# Machine-learning estimates for possibly hypothetical materials (not simulated directly)

ML-r²SCAN predicts that BaLaMgNbO6 in P1 has a hole mass of 3 m_e. ML-r2SCAN+U predicts that HfTi$_2$O$_5$ in C2/c has a hole mass of 9 m_e. ML-r²SCAN gives octalithium plumbate in R$\bar{3}$ a hole mass of 2.9 m_e. ML-r2SCAN, without spin-orbit coupling, averaged at 300 K, over all directions gives RaGe$_4$O$_9$ in P321 a mean hole mass of 6 mₑ.